Surrogate-model predictions

[ML-estimated r²SCAN+rVV10] Td-WTe2 (001)/hexagonal BeO (10-10) interface (remark: this method failed a lab check: work of separation): work of separation = 0.31 J/m²